crystal & space group & case & theory & workfunction [eV] \\
\hline
RhY₄Se₂S & P2/m & (101) face & ML-DFT (r2SCAN) & 3.20 \\
Mg5OBr4 & Immm & (013) surface & ML-DFT (r2SCAN) & 3.26 \\